These calculated values have been blurred a little, so none is exact

monoclinic HfO$_{2}$ (space group P2$_{1}$/c), complex of fluorine substituting for oxygen and sulfur substituting for oxygen | approximate HSE06 hybrid DFT (remark: a level of F_O–S_O may be missing) | trap level E$_{t}$ − E$_{v}$ (+/3+): 1.82 eV
alpha-Al$_{2}$O$_{3}$, complex of gallium substituting for aluminum and a copper interstitial defect | approximate HSE06 hybrid DFT | trap level E$_{t}$ − E$_{v}$ (+/2+): 2.59 eV
3C-SiC (space group F$\bar{4}$3m), boron substituting for silicon | approximate HSE06 hybrid DFT | trap level E$_{t}$ − E$_{v}$ (-/0): 0.28 eV